Provenance: each value below was estimated by a machine-learned model emulating the named method, and none was calculated or measured. Some random noise has been added.

The value we adopt for the ML-predicted r2SCAN film-substrate work of separation (including relaxation, with the impurity remaining on the surface where it is more stable) of an overlayer of NiAl(110) on VSi2(11-21) (C40 structure) with an amount of C equivalent to 1/2 ML at the buried interface (remark: not checked against measurements) is about 1.9 J/m2.
ML-predicted r2SCAN | the Ta(110)/YTaO4(010) (M′-fergusonite structure) junction incorporating a sheet density of 7.5e14 F atoms per cm² (remark: not checked against measurements) | separation energy per unit area (after relaxation, impurity kept on the side that minimizes the energy) | 0.75 J/m²
[ML-predicted HSE06] The binding energy for Fe on the Ge sublattice in the first coordination shell of a single Sr atom replacing Si in SiGe (F-43m) (remark: all defects neutral) is 1.9 eV.
The ML-predicted HSE06 value of the defect-pair binding energy for the vanadium-on-Si substitution and an extra S atom between lattice sites in adjacent positions in the silicon lattice (remark: all defects neutral) is 2.1 eV.
The ML-predicted r2SCAN data give the solute segregation energy (energy with the dopant at its preferred interface site less that with it in the semiconductor) for an interstitial Zn atom sitting between the Pt3Si film and the Ge(111) surface (remark: an idealized interface) as -2.68 eV.
The ML-predicted r2SCAN value of the segregation energy per dopant atom for interstitial Ru at the plane of contact between Au (fcc) and Si(001) (remark: an idealized interface) is about -1.3 eV.
We report the ML-predicted HSE06 pair binding energy (neutral charge states, negative if unbound) for a single Na interstitial and the V_Ti defect side by side in tetragonal SrTiO3 as about 6.3 eV.
For the binding energy (drop in energy from two distant neutral defects to one neutral pair) for a pair of adjacent defects in La2O3 comprising Na substituting for La and P on the O sublattice, the ML-predicted HSE06 value is about 0.2 eV.
Checked the ML-predicted HSE06 neutral-pair binding energy (positive when the pair is more stable than its separate neutral parts) for the Hf vacancy and one Be atom in place of a host Hf atom in adjacent positions in the HfO2 (Pca21) lattice and got 0.5 eV.
Note that the ML-predicted HSE06 complex binding energy (sum of the two neutral formation energies minus that of the neutral pair) for the Pd interstitial next to a single Ru atom replacing Zn in zinc-blende ZnS is 1.4 eV.
Note that the ML-predicted HSE06 interstitial trapping energy for the Be3V cluster in germanium with the Cu interstitial attached (remark: all defects neutral) is about 1.98 eV.
When substitutional Sb on the Si site at the plane of contact between CoSi2 and Si(110) (remark: an idealized interface) is treated with ML-predicted r2SCAN, the interface segregation energy is about -1.1 eV.
Q: What is the ML-predicted r2SCAN+rVV10 relaxed work of separation (cost per unit area of detaching the film, with the impurity on the more favourable face) for Ir(111)/LaPO4(001) (monazite structure) with 7.6 O atoms per square nanometre between film and substrate (remark: this method failed a lab check: a work of adhesion's change between two substrates)? A: 0.80 J/m2.
Next is a substitutional Zn atom at the interface that Si(111) forms with Ru (remark: an idealized interface), where ML-predicted r2SCAN puts the segregation energy at about -1.8 eV.
